Learned estimates of DFT results for real and hypothetical materials (not first-principles results):

## Cu alloyed with Rh (T = 550 K)
ML-r²SCAN results
Gibbs free energy of grain boundary segregation: -0.13 eV

## TeO2H (R3m, No. 160)
ML-r²SCAN+U, with HSE06's ε∞ results
static dielectric constant: 12.7